Surrogate-model predictions

| crystal | method | work of separation [J/m²] |
|---|---|---|
| VRh3 (100)/NiSi2 (111) | surrogate r2SCAN+rVV10 | 4.19 |